Rough figures, taken from calculations and perturbed at random.

Result for As migration by the vacancy mechanism in GaP (F-43m, zinc-blende, on P's site, paired with a vacancy of P, charge +1), approximate HSE level, migration barrier in all three dimensions: 2.8 eV.
For a system consisting of migration of the chromium interstitial in bixbyite Sc2O3 (Ia-3, cubic, q=+3, unpaired electrons: 3) (remark: r2SCAN's barrier changed by -0.40 eV from the smaller supercell to the larger, so it may not be converged in the cell's size), the approximate HSE migration barrier in all three dimensions is 1.6 eV.
Approximate r²SCAN | migration of the vanadium interstitial in InP (q=+2, unpaired electrons: 3) | migration barrier in all three dimensions | about 0.94 eV
For the migration barrier in all three dimensions for Be migration by the interstitial mechanism in InP (F-43m, zinc-blende, charge +2), the approximate r²SCAN value is about 1.0 eV.
With the approximate r²SCAN functional, the migration barrier in the (0 0 1) plane for diffusion of gallium-site silicon via gallium vacancies in GaN (q=-2) works out to about 3.4 eV.
For reference, the approximate HSE migration energy along [0 0 1] for migration of the aluminum interstitial in α-quartz GeO2 (P3121, trigonal, q=+3) is 0.32 eV.
The approximate r²SCAN result for the migration barrier in all three dimensions of Hf migration by the interstitial mechanism in GaSb (F-43m, zinc-blende, charge +2, unpaired electrons: 2) (remark: If the spin changes on the way, to 0 unpaired electrons, the barrier in r2SCAN could be as low as 1.38 eV) is 1.74 eV.
For migration of the sodium interstitial in zinc-blende ZnS (F-43m, cubic, q=+1), the migration barrier in all three dimensions expected from approximate HSE is 1.0 eV.
When Pd migration by the interstitial mechanism in SiC (F-43m, 3C, charge 0) is treated with approximate HSE, the migration barrier in all three dimensions is 1.62 eV.
In this work, the migration barrier in all three dimensions for migration of the silicon interstitial in ZnTe (q=+2) at the approximate r²SCAN level is 0.99 eV.
The table lists the approximate HSE migration barrier in all three dimensions for migration of the tungsten interstitial in GaSb (q=0) (remark: At the highest saddle the closed shell isn't the lowest electronic state; If the spin changes on the way, to 2 unpaired electrons, the barrier in r2SCAN in the smaller cell could be as low as 1.24 eV; In r2SCAN, in the smaller cell, this record's own spin lies at only 1.50 eV at the highest saddle of the path with 2 unpaired electrons; If the spin changes on the way, to 4 unpaired electrons, the barrier in HSE06 could be as low as 1.10 eV) as about 2.09 eV.
In approximate r²SCAN, the migration barrier in the (0 0 1) plane associated with Sb migration by the interstitial mechanism in LiTaO3 (R3c, rhombohedral, charge +3) is 4.54 eV.
